Estimates, from a fitted model

% Mg<sub>0.99</sub>Mn<sub>0.01</sub>O<sub>2</sub>H<sub>2</sub>: ML-estimated compression modulus = 42 GPa
% ZnSb2MoO6.79S0.21: ML-estimated band gap = 2.93 electron volts